Predictions of a model fitted to DFT for possibly hypothetical materials

## CdGaSe7V5 [P-43n]
ML-r2SCAN+rVV10 results
energy offset between the first and second valence bands: 0.003 eV

## C12H9ClP2S [P-1]
ML-r2SCAN+rVV10 results
energy offset between the first and second valence bands: 0.025 eV

## HgO2Rb2 [I4/mmm]
ML-r2SCAN results
energy offset between the first and second valence bands: 0.000 eV

## Ag3FO4Se [P-1]
ML-r2SCAN results
energy offset between the first and second valence bands: 0.026 eV

## AsRuSe [Pc]
ML-r2SCAN results
energy offset between the first and second valence bands: 0.096 eV

## Ag2S2SiSrTe2 [Fmm2]
ML-r2SCAN+rVV10 results
energy offset between the first and second valence bands: 1.137 eV

## Ba2O13Sr6Ta2 [P-1]
ML-r2SCAN results
energy offset between the first and second valence bands: 0.003 eV

## potassium bromate (KBrO3) [Pmmn]
ML-r2SCAN results
energy offset between the first and second valence bands: 0.007 eV

## Cl2CuI8Mo12N4 [P21/c]
ML-r2SCAN+rVV10 results
energy offset between the first and second valence bands: 0.021 eV

## AgClO9W3 [Cc]
ML-r2SCAN results
energy offset between the first and second valence bands: 0.009 eV

## Ga2STe2 [I41md]
ML-r2SCAN+rVV10 results
energy offset between the first and second valence bands: 0.003 eV

## Bi28H36O2S4Ge2 [P-1]
ML-r2SCAN+rVV10 results
energy offset between the first and second valence bands: 0.155 eV

## AgNa5P2 [P63/mmc]
ML-r2SCAN results
energy offset between the first and second valence bands: 0.001 eV

## Ca3Cd9F8O8 [C2/c]
ML-r2SCAN results
energy offset between the first and second valence bands: 0.004 eV

## CsNbF6 [P42/mcm]
ML-r2SCAN results
energy offset between the first and second valence bands: 0.001 eV

## Ba4GeSb4 [P42/nmc]
ML-r2SCAN+rVV10 results
energy offset between the first and second valence bands: 0.001 eV